Estimates, from a fitted model

Columns: ML-estimated elastic constant c12 [GPa]; ML-estimated bulk modulus [GPa]
Ir₂TmAl | 140, 200
SrMn₂ | 17, 45.3
Ba₃LiAl₃HF₁₇ | 36, 52
NaCs0.96Rb0.04F2 | 17, 31.4
HoNi₂O₂C | 120, 166
Rb₃LiF₄ | 16, 30.7
MgMn₆Fe₂Ge₃O₁₆ | 110, 144
CeSn₂ | 44, 59
ScAsO₄ | 72, 175
LiZn2 | 28, 52
Hf3Zn [Pm-3n] | 61, 118
CsTaO₃ | 52, 65
RbCl₀.₃₂I₀.₆₈ [No. 225] | 4.9, 12.8
Rb₂NaDyBr₆ | 10, 15.8
Co₀.₁Ni₀.₉ | 130, 191
ZnBrH | 17, 15.4